cubic Au₅In₃Na₃ in P4̄3m, (110) surface plane; ML-r2SCAN+rVV10; surface energy γ: 0.72 J/m^2
orthorhombic C₃Ce₃Mn in Cmcm, (100) surface plane; ML-r²SCAN; surface energy γ: 1.17 J/m^2